Estimates only: a machine-learned model predicted what each named method would give, and no value below is a calculation or measurement. Some random noise has been added.

[surrogate HSE06] The attachment energy (one extra neutral interstitial joining a neutral cluster, positive if bound) for the vacancy-centred BiV cluster in silicon with an interstitial Nb atom attached is about 2.4 eV.
In surrogate HSE06, the cluster binding energy (isolated neutral vacancy and dopants minus the neutral cluster) associated with a vacancy decorated with one Bi and one Be on adjacent substitutional sites in Ge is about 2.38 eV.
Method: surrogate HSE06; property: total complex binding energy (summed formation energies of the neutral constituents minus that of the neutral cluster); structure: a vacancy with one Te and one Be on neighbouring lattice sites in germanium; value: 3.3 eV.
What does surrogate HSE06 give for the pair binding energy of a defect pair in SiGe with an extra Fe atom between lattice sites next to the Se-on-Si substitution (remark: all defects neutral)? 0.9 eV.
Next is the complex formed when the Ru interstitial joins a dopant-vacancy complex of composition Zn4V in silicon, where surrogate HSE06 puts the interstitial binding energy (relative to the existing neutral cluster and a distant neutral interstitial, positive if bound) at 2.1 eV.
Checked the surrogate HSE06 defect binding energy (pair and separate parts all uncharged, positive means bound) for Ni at an interstitial site with the Se_Si substitutional defect as its nearest neighbour in silicon and got about 0.88 eV.
